# Properties predicted by machine learning for possibly hypothetical materials (not calculations)

1. BeGeN2 (P41212), Be vacancy: ML-HSE06 (remark: further charges may be stable) transition level above valence band (0/-1) 1.2 eV
2. SrGe3S4 (Pm), N on S's site: ML-HSE06 (remark: further charges may be stable) transition level above valence band (0/-1) 0.1 eV
3. wurtzite-derived MoN4Zn3, N vacancy defect: ML-DD-RSH-CAM (remark: further charges may be stable) transition level above valence band (0/-1) 2.9 eV
4. magnesium metaborate (I422, no. 97), H interstitial: ML-HSE06 (remark: further charges may be stable) transition level above valence band (0/-1) 4.6 eV
5. FeNiSbS3 (P212121), N on S's site: ML-HSE06 (remark: further charges may be stable) transition level above valence band (0/-1) 0.1 eV
6. Ba2Y(CO3)2F3 (Pbcn), Mg on Y's site: ML-HSE06 (remark: further charges may be stable) transition level above valence band (0/-1) 1.0 eV
7. Cs2DyCdSe2O8 (Pba2), Se on Cd's site: ML-r2SCAN with HSE06 band edges (remark: further charges may be stable; 4f levels left out) transition level above valence band (0/-1) 3.0 eV
8. IrScSe3 (P21/m, no. 11), Se on the Ir site: ML-r2SCAN+rVV10 with HSE06 band edges (remark: further charges may be stable) transition level above valence band (0/-1) 0.6 eV